Estimates from a network trained on simulations for real and hypothetical materials (not simulated directly).

Q: What does ML-r²SCAN + SOC give for Cs3Al2As3 [P21/m, monoclinic]?
A: The spin-splitting energy ΔE (CB) is 0 meV.

Q: What does ML-r²SCAN + SOC give for KNaMnCu2SiS6 [P-1, triclinic]?
A: The spin-splitting energy ΔE (CB) is 0 meV.

Q: What does ML-r²SCAN + SOC give for BiInGa2S6 [C2/c, monoclinic]?
A: The spin-splitting energy ΔE (CB) is 0 meV.

Task: estimate the ML-r²SCAN + SOC result for C10H8N8Ga [C2/c, monoclinic].
Answer: spin-splitting energy ΔE (CB) 0 meV

Q: What does ML-r²SCAN + SOC give for Ba6Na2Zr4ZnCS18 [P-1, triclinic]?
A: The spin-splitting energy ΔE (CB) is 0 meV.

Task: estimate the ML-r²SCAN + SOC result for La2SnS4 [C2/m].
Answer: spin-splitting energy ΔE (CB) 0 meV

Q: What does ML-r²SCAN + SOC give for BaMg2V2O8 [I41/acd, tetragonal]?
A: The spin-splitting energy ΔE (CB) is 0 meV.

Task: estimate the ML-r²SCAN + SOC result for C12H4Br4S4 [P21/c, monoclinic].
Answer: spin-splitting energy ΔE (CB) 0 meV

Task: estimate the ML-r²SCAN + SOC result for gallium oxybromide [Pmmn, orthorhombic].
Answer: spin-splitting energy ΔE (CB) 0 meV

Q: What does ML-r²SCAN + SOC give for Li7NbS6 [Pc, monoclinic]?
A: The spin-splitting energy ΔE (CB) is 0 meV.

Q: What does ML-r²SCAN + SOC give for C14H15Sn5O4 [P-1, triclinic]?
A: The spin-splitting energy ΔE (CB) is 0 meV.

Task: estimate the ML-r²SCAN + SOC result for cesium hexabromotantalate(V) [Imma, orthorhombic].
Answer: spin-splitting energy ΔE (CB) 0 meV